ML-DD-r2SCANH with spin-orbit coupling gives CdZnSe2 [Pna21] a DD-r²SCANH Eg(min. direct) − Eg(fundamental) of 0.00 eV.